Estimates, from a fitted model

# ML-estimated volume per atom [Å³/atom]; ML-estimated isotropic shear modulus [GPa]; ML-estimated bulk modulus B [GPa]; ML-estimated linear thermal expansion coefficient [10⁻⁶ K⁻¹]
PdSr2O3F2 13.95 43.4 89 14.4
Zn5Cl4 22.9 12.8 27.0 25.0
Sr5BaSc2Se8F2 25.6 28.5 47.8 14.8
BaSb [P-62m] 41.4 16.5 31.5 16.1
HgZrCsF7 16.93 14.5 34.2 18.5
Mn6H6Br2O3 13.42 21.6 43.9 15.8
Co2Ca2LiSi5HO15 11.11 48.8 100 10.1
Lu2EuSb2 29.0 32.1 57 12.2
HfLaF7 15.71 28.2 51 11.1
Ti2La6S8O5 20.0 39.1 78 13.5
CdH4Br2O8 12.26 14.7 29.1 30.2
Pd2Hg 16.22 38.2 143 14.2
TiCs2Na4Ge4O13 15.24 30.2 58 13.9
MgK3C6O6 14.05 21.7 41.8 20.9
Ag1.78Se0.95Te0.05 20.8 13.3 60 20.3
Na(ZnSn)2 23.3 15.9 41.8 23.7